README: all listed values are machine-learned estimates of what the stated method would give and should not be cited as calculations or measurements. Some random noise has been added.

If ML-estimated HSE06 is used for the Te-on-Ge substitution as a nearest neighbour of an interstitial Cu atom in Ge (Fd-3m), the resulting neutral complex binding energy is 0.14 eV.
For a complex of one Pd atom in an interstitial position and W occupying one Ge site at nearest-neighbour separation in SiGe (F-43m) (remark: all defects neutral), ML-estimated HSE06 gives the pairwise binding energy as about 1.1 eV.
The entry for an interstitial Al atom added to the Sb2V cluster in germanium (remark: all defects neutral) records the ML-estimated HSE06 binding energy of the added interstitial as 4.7 eV.
Question: For the complex formed when a single Ag interstitial joins a dopant-vacancy complex of composition Sb2V in germanium (remark: all defects neutral), what is the interstitial trapping energy in ML-estimated HSE06? Answer: 2.5 eV.
We report the ML-estimated HSE06 pair binding energy (neutral charge states, negative if unbound) for an interstitial W atom and interstitial Pd on neighbouring sites in SiGe, ordered as zinc blende (the real alloy is random) as 1.3 eV.
Our ML-estimated HSE06 estimate of the interstitial binding energy (relative to the existing neutral cluster and a distant neutral interstitial, positive if bound) for germanium containing the S interstitial attached to a monovacancy with three Zn substituted in its first shell is 5.0 eV.
In ML-estimated HSE06, the incremental interstitial binding energy associated with a single Ru interstitial bound to a dopant-vacancy complex of composition Bi3V in Ge (Fd-3m) (remark: all defects neutral) is 0.9 eV.
For one B atom in an interstitial position held at the dopant-decorated vacancy In4V in Si (Fd-3m), ML-estimated HSE06 gives the trapping energy (energy released when the neutral cluster binds one more neutral interstitial) as 1.3 eV.
The short answer is that the ML-estimated HSE06 neutral binding energy (referenced to the two isolated neutral defects, positive if pairing is favoured) for a complex of one Ta atom in an interstitial position and one Ag atom in place of a host Ge atom at nearest-neighbour separation in SiGe (F-43m) is about 1.7 eV.
[ML-estimated HSE06] The total binding energy for a cluster of two P and one Al substituted next to a vacancy in silicon (remark: all defects neutral) is about 4.6 eV.
The predicted interstitial detachment energy (cost of moving the added interstitial far from the cluster, all species neutral) for a vacant site bordered by four Te in substitutional positions in silicon with the Mo interstitial attached, using ML-estimated HSE06, is 0.4 eV.
Within the ML-estimated HSE06 approximation, the pairing energy (isolated neutral defects minus neutral pair, positive if bound) for interstitial Cr as a nearest neighbour of the vanadium interstitial in Si (Fd-3m) takes the value about 1.10 eV.
For Ru on a host lattice site as a nearest neighbour of a single Pd interstitial in Si, the ML-estimated HSE06 defect binding energy (pair and separate parts all uncharged, positive means bound) is about 1.5 eV.
With the ML-estimated HSE06 functional, the neutral-pair binding energy (positive when the pair is more stable than its separate neutral parts) for substitutional Cd as a nearest neighbour of La occupying one Ge site in Ge (Fd-3m) works out to 1.5 eV.
Next is the complex formed when one vanadium atom in an interstitial position joins a vacancy whose nearest neighbours include four Zn in Ge (Fd-3m) (remark: all defects neutral), where ML-estimated HSE06 puts the binding energy of the added interstitial at about 2.0 eV.
Entry for one Cd atom in place of a host Si atom paired with one Mn atom in an interstitial position at nearest-neighbour distance in Si (Fd-3m) (remark: all defects neutral): ML-estimated HSE06 pairwise binding energy = 2.2 eV.
Going by ML-estimated HSE06, the pair binding energy (neutral charge states, negative if unbound) for one Zr atom in place of a host Si atom and La substituting for Si side by side in SiGe, ordered as zinc blende (the real alloy is random) should be 1.8 eV.
The ML-estimated HSE06 functional places the attachment energy (one extra neutral interstitial joining a neutral cluster, positive if bound) for a vacant site bordered by one Be in substitutional positions in Ge after capturing interstitial Ti at 2.9 eV.
